# Surrogate-model predictions for known or invented materials (not calculations)

ML-r²SCAN+rVV10 predicts that tetragonal C₄H₁₂N₂In₂Pd [P4₂/m] has an estimated rate of change of the minimum vertical gap with the natural logarithm of volume of 1.04 eV.
ML-r2SCAN predicts that monoclinic GaRuO₃ [C2/m] has an estimated rate of change of the minimum vertical gap with the natural logarithm of volume of 0.31 eV.
ML-r²SCAN+rVV10 predicts that Hf2Ag4Hg2Se7S [I-42m] has an estimated rate of change of the minimum vertical gap with the natural logarithm of volume of -1.57 eV.
ML-r2SCAN predicts that triclinic Tl₄Sn₄(C₂O₄)₃F₆ [P-1] has an estimated rate of change of the minimum vertical gap with the natural logarithm of volume of 4.23 eV.